Approximate values from a learned model for known or invented materials

## Ti2GaN(0001) deposited on TaAs(001)
ML-r2SCAN+rVV10 results
work function of the film minus that of the substrate: 0.50 eV

## BeNi4GeP2 (P4/mmm, #123)
ML-r²SCAN results
fraction of daylight transmitted by a 10-nm-thick film: 28.1 %

## GaHf6N4 (Cmcm)
ML-r²SCAN results
elastic constant C66: 153.1 GPa

## YbMo6Pd3F29 (I-4m2)
ML-r²SCAN results
elastic constant C33: 72 GPa

## BaMgAu2 (R-3m, #166)
ML-r²SCAN results
density ρ: 8.39 g cm⁻³

## Zr2Sc2Sn6Bi9 (P4mm, #99)
ML-r2SCAN+rVV10 results
inverse volume compressibility: 62 GPa

## TeSnSe3 (R-3, #148)
ML-r2SCAN+rVV10 results
specific heat at constant volume at 298 K: 0.250 J/g·K

## Pt3Ni (P-62c, #190)
ML-r²SCAN results
predicted Eg (with SOC): 0.00 eV

## MgBe3Se4 (Pmc21, #26)
ML-r2SCAN+rVV10 results
density ρ: 3.96 g cm⁻³

## Ca3Ga3SbSi2O14 (P321), W on Sb's site
ML-HSE06 results
remark: further charges may be stable
trap depth Ec − Et (0/-): 0.65 eV

## LiMgPdSn-type VCoRuSi
ML-r²SCAN results
elastic constant C11: 330 GPa

## Tc3O4Cl (P21/c)
ML-r2SCAN + spin-orbit coupling results
band gap Eg including spin-orbit coupling (r2SCAN): 0.89 eV